ScTiCSb (space group P-3m1) by ML-r²SCAN → σ_abs/V for a small spherical nanoparticle in water at λ = 400–700 nm 17.0 μm²/μm³
Fe4Ag5 (space group I4/mmm) by ML-r²SCAN → σ_abs/V for a small spherical nanoparticle in water at λ = 400–700 nm 22.1 μm²/μm³
InSi3Ni3Sn2Pd3 (space group #164) by ML-r²SCAN → σ_abs/V for a small spherical nanoparticle in water at λ = 400–700 nm 16.3 μm²/μm³
Sr2Pt5Au12 (space group #38) by ML-r²SCAN → σ_abs/V for a small spherical nanoparticle in water at λ = 400–700 nm 18.6 μm²/μm³